formula & symmetry & case & functional & remark & result \\
\hline
HfB3Mo4Pt7Au3 & I-42d & - & ML-r²SCAN & - & optical absorption per unit volume of a small spherical particle in water between 400 and 700 nm 11.3 μm²/μm³ \\
NiMnZrGe$_2$ & I$\bar{4}$m2 & - & ML-r²SCAN & - & real part of the dielectric function at 633 nm 3.2 \\
PtSmKO$_3$ & C2/m & - & ML-r²SCAN & - & Fröhlich polaron constant α of conduction electrons 2.32 \\
V$_2$SrF$_{12}$ & P$\bar{4}$m2 & - & ML-r²SCAN + SOC & - & CB spin splitting 0.0 meV \\
ordered Hg$_{0.5}$Cd$_{0.5}$Te & P$\bar{4}$m2 & Pr incorporated on the Hg sublattice (Pr$_{Hg}$) & ML-r²SCAN+rVV10 with HSE06 band edges & further charges may be stable; 4f levels left out & donor ionization energy (+/0) 0.00 eV \\
Ba2YV4Fe6O20 & Cmc21 & at 300 K & ML-r²SCAN+U & - & percentage of the inverse lifetime of heat-carrying phonons due to four-phonon collisions 6.5 \\
Sn$_4$Pd & P3$_1$21 & - & ML-r²SCAN & - & average sound speed v$_{avg}$ 1.90 km s⁻¹ \\
PbNaRbO$_3$ & P2$_1$/m & - & ML-r²SCAN & - & predicted min. direct gap 1.67 eV \\
Mn$_6$HMo$_2$OS$_4$ & Fdd2 & - & ML-r²SCAN+rVV10 & - & optical absorption per unit volume of a small spherical particle in water between 700 and 1350 nm 4.32 μm²/μm³ \\
CrNdNaO$_4$ & Pbcn & 300 K & ML-r²SCAN & - & 50% thermal conductivity accumulation frequency 56.1 cm⁻¹ \\
AlLiP$_2$Se$_6$ & C2 & - & ML-r²SCAN+rVV10 & - & predicted spin-orbit-corrected direct band-gap energy 2.32 eV \\
magnesium iodate (Mg(IO$_3$)$_2$) & P2$_1$ & - & ML-r²SCAN shifted to the HSE06 gap & - & optical constant n at 589 nm 1.96 \\